Q: What does ML-r²SCAN give for a neutral Sb vacancy (VSb) in antimony arsenide in P2<sub>1</sub>3, No. 198 (Sb-rich growth conditions)?
A: The defect formation energy is 1.42 eV.

Task: estimate the ML-r2SCAN+rVV10 with HSE06 band edges result for the gold(111)/ditellurium pentoxide (001) contact (remark: this method failed a lab check).
Answer: Schottky barrier height for electrons 0.43 eV

Task: estimate the ML-r²SCAN result for a (010)-oriented surface of sodium bismuth fluoride in Ama2, No. 40.
Answer: valence band maximum below the vacuum level 7.68 eV

Task: estimate the ML-HSE06 result for a (010)-oriented surface of Mg<sub>3</sub>Mn<sub>2</sub>O<sub>8</sub> in P-1, No. 2 (from the bulk band edges).
Answer: valence band maximum below the vacuum level 7.39 eV

Task: estimate the ML model of a dielectric-dependent hybrid+SOC result for lanthanum indate/SrZr<sub>x</sub>Sn<sub>1−x</sub>O<sub>3</sub> (x = 0.5) on a (001) Ba<sub>0.5</sub>Pb<sub>0.5</sub>Hf<sub>0.75</sub>Sn<sub>0.25</sub>O<sub>3</sub> substrate (remark: this method failed a lab check).
Answer: VBO (LaInO<sub>3</sub> relative to SrZr<sub>0.5</sub>Sn<sub>0.5</sub>O<sub>3</sub>) 0.74 eV

Q: What does ML-r2SCAN, from the Fermi surface give for InAu<sub>2</sub>Ho<sub>2</sub> in P4/mbm, No. 127?
A: The average Drude plasma frequency is 4.18 eV.

Task: estimate the ML-HSE06 result for Mg<sub>3</sub>Ga<sub>2</sub>LiO<sub>8</sub> in R-3m, No. 166.
Answer: predicted bandgap energy 0.00 eV

Task: estimate the ML-r²SCAN result for Nb6Sn in P63/mmc.
Answer: predicted bandgap energy 0.00 eV

Q: What does ML-r2SCAN+rVV10 give for antimony(0001) deposited on nickel disilicide (110) (remark: this method failed a lab check)?
A: The work of interfacial separation per unit area is 0.74 J m-2.

Task: estimate the ML-r²SCAN result for a NiZn gate electrode on amorphous zirconia (remark: a learned potential made the glass).
Answer: work of adhesion W<sub>ad</sub> for rigid separation 1.19 J m-2

Q: What does ML-r²SCAN give for Hf<sub>10</sub>ON<sub>10</sub> in P3, No. 143?
A: The predicted bandgap energy is 0.00 eV.

Q: What does ML-r2SCAN with HSE06's shift give for amorphous Hf55Si34Fe11 oxide (remark: a learned potential made the glass; this method failed a lab check)?
A: The predicted E<sub>g</sub> (Tauc) is 4.95 eV.